Estimated by a model fitted to DFT

* alpha-Al2O3, Ge–P defect pair (Ge_Al–P_O): ML-estimated HSE06 hybrid DFT (remark: shallow levels aren't counted) charge-state transition level (0/2-) under the CBM 1.89 eV